Values estimated by a neural network.

- amorphous tantalum gallium lead oxide (Ga/(Ta+Ga+Pb) = 0.29, Pb/(Ta+Ga+Pb) = 0.29): ML-r2SCAN+rVV10 (remark: a learned potential made the glass) mass per unit volume 7.3 g/cm^3
- amorphous W-Nb-Fe-Y (19 at.% Nb, 17 at.% Fe and 17 at.% Y, balance W): ML-r²SCAN (remark: a learned potential made the glass) mass per unit volume 11.7 g/cm^3
- amorphous Zn-Ge-B (21 at.% Ge and 17 at.% B, balance Zn): ML-r2SCAN+rVV10 (remark: a learned potential made the glass) mass per unit volume 6.0 g/cm^3
- amorphous B50Al25Ge15Ta10 oxide: ML-r2SCAN+rVV10 (remark: a learned potential made the glass) mass per unit volume 3.2 g/cm^3
- amorphous AlBSiMgON (25.6 at.% Al, 8.5 at.% B, 7.1 at.% Si, 6.2 at.% Mg, 14.7 at.% O and 37.9 at.% N): ML-r2SCAN+rVV10 (remark: a learned potential made the glass) mass per unit volume 2.9 g/cm^3
- amorphous magnesium tin hafnium oxide (Sn/(Mg+Sn+Hf) = 0.21, Hf/(Mg+Sn+Hf) = 0.2): ML-r2SCAN+rVV10 (remark: a learned potential made the glass) mass per unit volume 5.7 g/cm^3
- amorphous Al32Sn24In23Zn21 oxide: ML-r2SCAN+rVV10 (remark: a learned potential made the glass) mass per unit volume 5.5 g/cm^3
- amorphous S-La-Te-As (25 at.% La, 24 at.% Te and 23 at.% As, balance S): ML-r2SCAN+rVV10 (remark: a learned potential made the glass) mass per unit volume 5.2 g/cm^3
- amorphous Zr-Ni-Ge (23 at.% Ni and 5 at.% Ge, balance Zr): ML-r²SCAN (remark: a learned potential made the glass) mass per unit volume 6.9 g/cm^3
- amorphous Si55Sb19S26: ML-r2SCAN+rVV10 (remark: a learned potential made the glass) mass per unit volume 3.3 g/cm^3
- amorphous SiGeON (31.5 at.% Si, 6.9 at.% Ge, 30.8 at.% O and 30.8 at.% N): ML-r2SCAN+rVV10 (remark: a learned potential made the glass) mass per unit volume 3.1 g/cm^3
- amorphous tin aluminum silicon oxide (Al/(Sn+Al+Si) = 0.31, Si/(Sn+Al+Si) = 0.29): ML-r2SCAN+rVV10 (remark: a learned potential made the glass) mass per unit volume 4.4 g/cm^3
- amorphous boron titanium aluminum oxide (Ti/(B+Ti+Al) = 0.31, Al/(B+Ti+Al) = 0.31): ML-r2SCAN+rVV10 (remark: a learned potential made the glass) mass per unit volume 2.9 g/cm^3
- amorphous aluminum silicon niobium lanthanum oxide (Si/(Al+Si+Nb+La) = 0.38, Nb/(Al+Si+Nb+La) = 0.12, La/(Al+Si+Nb+La) = 0.1): ML-r2SCAN+rVV10 (remark: a learned potential made the glass) mass per unit volume 3.4 g/cm^3
- amorphous Co85Al8Ni7: ML-r²SCAN (remark: a learned potential made the glass) mass per unit volume 8.4 g/cm^3
- amorphous zirconium lanthanum phosphorus oxide (La/(Zr+La+P) = 0.28, P/(Zr+La+P) = 0.14): ML-r2SCAN+rVV10 (remark: a learned potential made the glass) mass per unit volume 5.3 g/cm^3
- amorphous lanthanum tungsten tantalum oxide (La0.77W0.12Ta0.11O1.79): ML-r2SCAN+rVV10 (remark: a learned potential made the glass) mass per unit volume 6.6 g/cm^3
- amorphous zirconium titanium bismuth boron oxide (Ti/(Zr+Ti+Bi+B) = 0.23, Bi/(Zr+Ti+Bi+B) = 0.22, B/(Zr+Ti+Bi+B) = 0.06): ML-r2SCAN+rVV10 (remark: a learned potential made the glass) mass per unit volume 5.9 g/cm^3
- amorphous Sc-La-O (cation ratio Sc:La = 60:40): ML-r2SCAN+rVV10 (remark: a learned potential made the glass) mass per unit volume 5.1 g/cm^3
- amorphous Fe71W29 oxide: ML-r2SCAN+rVV10 (remark: a learned potential made the glass) mass per unit volume 5.6 g/cm^3
- amorphous Se-Ga-Ni (24 at.% Ga and 22 at.% Ni, balance Se): ML-r2SCAN+rVV10 (remark: a learned potential made the glass) mass per unit volume 5.1 g/cm^3
- amorphous Fe64Nb36 oxide: ML-r2SCAN+rVV10 (remark: a learned potential made the glass) mass per unit volume 4.8 g/cm^3
- amorphous As68W32 oxide: ML-r2SCAN+rVV10 (remark: a learned potential made the glass) mass per unit volume 4.7 g/cm^3
- amorphous As-Lu-Ge (31 at.% Lu and 24 at.% Ge, balance As): ML-r2SCAN+rVV10 (remark: a learned potential made the glass) mass per unit volume 7.9 g/cm^3
- amorphous Zr56Si24Mg20 oxide: ML-r2SCAN+rVV10 (remark: a learned potential made the glass) mass per unit volume 4.4 g/cm^3
- amorphous In69Sb31 oxide: ML-r2SCAN+rVV10 (remark: a learned potential made the glass) mass per unit volume 6.6 g/cm^3
- amorphous phosphorus silicon magnesium boron oxide (Si/(P+Si+Mg+B) = 0.2, Mg/(P+Si+Mg+B) = 0.19, B/(P+Si+Mg+B) = 0.15): ML-r2SCAN+rVV10 (remark: a learned potential made the glass) mass per unit volume 2.4 g/cm^3
- amorphous Se-In-Te (20 at.% In and 11 at.% Te, balance Se): ML-r2SCAN+rVV10 (remark: a learned potential made the glass) mass per unit volume 5.1 g/cm^3
- amorphous Si68Ca32 oxynitride with 27% N: ML-r2SCAN+rVV10 (remark: a learned potential made the glass) mass per unit volume 2.8 g/cm^3
- amorphous Si-Zr-O (cation ratio Si:Zr = 54:46): ML-r2SCAN+rVV10 (remark: a learned potential made the glass) mass per unit volume 3.6 g/cm^3
- amorphous Sb24Si9Ge59Se8: ML-r2SCAN+rVV10 (remark: a learned potential made the glass) mass per unit volume 5.3 g/cm^3
- amorphous Ti70Al30 oxide: ML-r2SCAN+rVV10 (remark: a learned potential made the glass) mass per unit volume 3.7 g/cm^3